Estimated by a model fitted to DFT

| compound | theory | work of separation [J/m²] |
|---|---|---|
| P4/mbm RbAlF4(100) on Pna21 ZnGeN2(100) | ML-r²SCAN+rVV10 | 1 |
| film of Ru (10-11) [P6$_{3}$/mmc] on Zr$_{3}$O (0001) [R-3c] | ML-r²SCAN+rVV10 | 5.67 |